# Machine-learning estimates for possibly hypothetical materials (not first-principles results)

| Crystal | Space group | Theory | Result |
|---|---|---|---|
| Ba3MnTa2O9 | P-3m1, #164 | ML-r2SCAN+U and HSE06 | highest polar LO phonon frequency 782 1/cm |
| Ag2HgSiOSe3 | Cm, #8 | ML-r2SCAN with spin–orbit coupling | conduction-band spin-splitting constant α 0.267 eV Å |